Machine-learning estimates, not calculations

Crystal, Functional, Remark, W_sep [J m⁻²]
Pmmn Cu₃Sn(001)/Pnnm RuAs₂(010), ML-predicted r2SCAN+rVV10, this method failed a lab check: work of separation, 1.87
Pbcn V₂C(010)/I4₁md NbP(001), ML-predicted r2SCAN+rVV10, -, 4.45
R-3m MoB₂(01-12)/Pnma GeSe(100), ML-predicted r2SCAN+rVV10, this method failed a lab check: work of separation, 1.57
Cmcm CaSO₄(100)/P6₃/mmc SrIn₂P₂(0001), ML-predicted r2SCAN+rVV10, -, 0.51
Fm-3m Cu(110)/I4/mcm Hf₂Si(211), ML-predicted r2SCAN+rVV10, -, 3.52
Fm-3m ScSb(100)/P2₁3 PdGa(110), ML-predicted r2SCAN+rVV10, -, 1.7
P6₃/mmc Ta₄AlC₃(0001)/Pm-3m LuMg(111), ML-predicted r2SCAN+rVV10, -, 3.26
Sc(0001)/B-ended rhombohedral MoB2-structured MoB₂(0001), ML-predicted r2SCAN+rVV10, "this method has passed no lab check, and failed one on pairs that react", 5.38